* monoclinic Ca2Ir2ZnAl3 [Cm]: ML-r²SCAN ΔHf -0.68 eV atom⁻¹